Neural-network predictions for materials that may not exist (not simulated directly):

ML-r2SCAN+rVV10 run on Se7H4N3OTl (P2_1/c, #14) finished: energy distance from the lowest conduction band to the next = 0.00 eV
ML-r2SCAN+rVV10 run on CsMgRhCl6 (P312) finished: energy distance from the lowest conduction band to the next = 0.03 eV